{"compound": "LaGa2/SiGe(110) Schottky junction", "method": "ML-DFT-r2SCAN", "interfacial energy [J/m2]": 0.5}
{"compound": "Sc2Sb/Si(111) Schottky junction", "method": "ML-DFT-r2SCAN", "interfacial energy [J/m2]": 0.2}
{"compound": "Sc3In/InAs(001) Schottky junction", "method": "ML-DFT-r2SCAN", "interfacial energy [J/m2]": -1.5}
{"compound": "NiSi2/Cd2SeTe(001) Schottky junction", "method": "ML-DFT-r2SCAN", "interfacial energy [J/m2]": 1.0}
{"compound": "LaZn/Si(001) Schottky junction", "method": "ML-DFT-r2SCAN", "interfacial energy [J/m2]": -0.5}
{"compound": "Bi/In2AsP(001) Schottky junction", "method": "ML-DFT-r2SCAN", "interfacial energy [J/m2]": 0.6}
{"compound": "CoSn2 on InAlP2(001)", "method": "ML-DFT-r2SCAN", "interfacial energy [J/m2]": 0.6}
{"compound": "PtGa2/AlSb(110) Schottky junction", "method": "ML-DFT-r2SCAN", "interfacial energy [J/m2]": 0.5}